MgAl2SiAs4 (space group I-42m), antisite Al on the Mg sublattice (AlMg) | ML-DD-RSH-CAM (remark: further charges may be stable) | (0/+1) defect level above the top of the valence band 2.1 eV
PbTiO4 (space group P2_1/c), Ga substitutional on Ti (GaTi) | ML-HSE06 hybrid DFT (remark: further charges may be stable) | (0/+1) defect level above the top of the valence band 0.4 eV
ordered Ga0.125Al0.875N (space group Cm), Si substitutional on Al (SiAl) | ML-HSE06 hybrid DFT (remark: further charges may be stable) | (0/+1) defect level above the top of the valence band 5.2 eV
BAsO3Se (space group P2_1), Cl substitutional on O (ClO) | ML-HSE06 hybrid DFT (remark: further charges may be stable) | (0/+1) defect level above the top of the valence band 1.6 eV
CaSnO3 (space group Pnma), La on Ca's site | ML-HSE06 hybrid DFT (remark: further charges may be stable) | (0/+1) defect level above the top of the valence band 4.2 eV
ordered In1.5Al0.5O3 (space group R-3), Si substitutional on Al (SiAl) | ML-r²SCAN with HSE06 band edges (remark: further charges may be stable) | (0/+1) defect level above the top of the valence band 3.3 eV
Ba3GaN3 (space group I-43d), N interstitial (N_i) | ML-HSE06 hybrid DFT (remark: further charges may be stable) | (0/+1) defect level above the top of the valence band 1.0 eV
KAgWO4 (space group Cmcm), N substitutional on O (NO) | ML-HSE06 hybrid DFT (remark: further charges may be stable) | (0/+1) defect level above the top of the valence band 0.6 eV
RbHfF5 (space group Cmce), Ba substitutional on Rb (BaRb) | ML-r²SCAN with HSE06 band edges (remark: further charges may be stable) | (0/+1) defect level above the top of the valence band 7.8 eV
ordered Mg0.25Hg0.75S (space group P-43m), F substitutional on S (FS) | ML-HSE06 hybrid DFT (remark: further charges may be stable) | (0/+1) defect level above the top of the valence band 1.4 eV
Hf2RuPdBi2 (space group I-42d), interstitial H | ML-r²SCAN with HSE06 band edges (remark: further charges may be stable) | (0/+1) defect level above the top of the valence band 0.5 eV
Zn3BeO4 (space group Pmn21), F on O's site | ML-r²SCAN with HSE06 band edges (remark: further charges may be stable) | (0/+1) defect level above the top of the valence band 3.5 eV
Na3BiO3 (space group I-43m), F substitutional on O (FO) | ML-r²SCAN with HSE06 band edges (remark: further charges may be stable) | (0/+1) defect level above the top of the valence band 2.2 eV
CsSnSb (space group Pnma), Se substitutional on Sb (SeSb) | ML-r²SCAN with HSE06 band edges (remark: further charges may be stable) | (0/+1) defect level above the top of the valence band 1.0 eV
NaGaGeO4 (space group R3), Te on O's site | ML-r²SCAN with HSE06 band edges (remark: further charges may be stable) | (0/+1) defect level above the top of the valence band 1.9 eV
Cu2CdSnTe2S2 (space group C2), In on Cd's site | ML-DD-RSH-CAM (remark: further charges may be stable) | (0/+1) defect level above the top of the valence band 1.0 eV